ML-r2SCAN meta-GGA predicts that tetragonal Au₂Ni₄Ca (P4₂/mnm, no. 136) has a maximum plasma energy ħω_p of 3.9 eV.